A fitted model's guesses for real and hypothetical materials:

Formula  Space group  Theory  Longitudinal wave velocity [km/s]
tetragonal CaGa₂GeN  P4/mmm  ML-r2SCAN  5.34
orthorhombic Y₃Mg₂WAu₂In  Amm2  ML-r2SCAN  3.97